{"formula": "HSrMgTeO6", "sg": "P4/nmm", "xc": "ML-r2SCAN", "formation enthalpy [eV per atom]": -1.9}